Estimated by a model fitted to DFT

With ML-estimated HSE06 hybrid DFT, we obtain for the complex formed by a N vacancy defect and Ga substituting for N in hexagonal BN (remark: shallow levels aren't counted) a (-/2-) defect level above the top of the valence band of 5.08 eV.

Calculations on the complex formed by Nb substituting for Si and Al substituting for Si in zircon (ZrSiO4) with ML-estimated HSE06 hybrid DFT yield a binding energy E_b (E_F at the VBM, isolated defects minus complex) of -0.02 eV.

With estimated HSE06 hybrid DFT, we obtain for the complex formed by interstitial Co and Sb substituting for La in rhombohedral LaAlO3 (space group R-3c) (remark: shallow levels aren't counted) a (5+/4+) defect level above the top of the valence band of 0.8 eV.

Calculations on the complex formed by O substituting for N and La substituting for Ga in wurtzite GaN with estimated HSE06 hybrid DFT yield a binding energy E_b ((La(Ga)–O(N))^+ from La(Ga)^0 + O(N)^+, isolated defects minus complex) of 0.56 eV.

With estimated r2SCAN meta-GGA, we obtain for migration of the Ti(Si)–Vac(Si) pair in 4H-SiC (space group P6_3mc) (q=-1) a migration barrier of 4.12 eV.

Calculations on interstitial F next to interstitial Na in alpha-quartz SiO2 (space group P3221) with ML-estimated HSE06 hybrid DFT yield a binding energy E_b (neutral defects, isolated defects minus complex) of 6.76 eV.

Calculations on the complex formed by C substituting for La and Be substituting for La in hexagonal La2O3 (space group P-3m1) with ML-HSE06 hybrid DFT (remark: shallow levels aren't counted) yield a (2+/+) defect level above the top of the valence band of 1.2 eV.

Calculations on the complex formed by interstitial Mn and Ga substituting for In in c-In2O3 with ML-HSE06 hybrid DFT (remark: shallow levels aren't counted) yield a (2+/+) defect level above the top of the valence band of 2.01 eV.